Estimated by a model fitted to DFT

monoclinic HfO2 in P21/c, Si at the Hf position neighboring Ni at the Hf position (SiHf–NiHf) / estimated HSE06 / binding energy Eb for neutral defects (positive = bound): 0.75 eV